This document contains no calculations or measurements, only machine-learned estimates of what each named method would give. Some random noise has been added.

System: an interstitial vanadium atom trapped by a vacant site bordered by four B in substitutional positions in germanium; functional: surrogate HSE06; trapping energy (energy released when the neutral cluster binds one more neutral interstitial): 4.2 eV.
Going by surrogate HSE06, the pair binding energy (energy of the isolated neutral defects minus that of the neutral pair) for the 1NN complex of the V_Si defect with an extra Li atom between lattice sites in SiGe (F-43m) should be about 1.84 eV.
The surrogate HSE06 prediction for the total association energy (energy released when the vacancy and all dopants come together, all species neutral) of a dopant-vacancy complex of composition PSb3V in Si is about 6.3 eV.
For Na on the Si sublattice with Au substituting for Si as its nearest neighbour in SiGe, the neutral binding energy (referenced to the two isolated neutral defects, positive if pairing is favoured) expected from surrogate HSE06 is 0.7 eV.
As for the first-neighbour pair formed by Al on the Ge sublattice and the Cu_Ge substitutional defect in germanium, the pair binding strength (energy by which the neutral pair lies below its separate neutral constituents) with surrogate HSE06 comes out at 0.49 eV.
Result for the defect in Si (Fd-3m) made by adding vanadium at an interstitial site to a monovacancy with two Sn substituted in its first shell, surrogate HSE06 level, interstitial detachment energy (cost of moving the added interstitial far from the cluster, all species neutral): 2.01 eV.
The surrogate HSE06 number for the pair dissociation energy (energy needed to split the neutral pair into isolated neutral defects) of a pair of adjacent defects in Ge comprising C on the Ge sublattice and a substitutional La atom is 1.5 eV.
Surrogate HSE06 | Ge (Fd-3m) containing a substitutional Mo atom and H on a host lattice site as nearest neighbours | pairing energy (isolated neutral defects minus neutral pair, positive if bound) | 1.96 eV
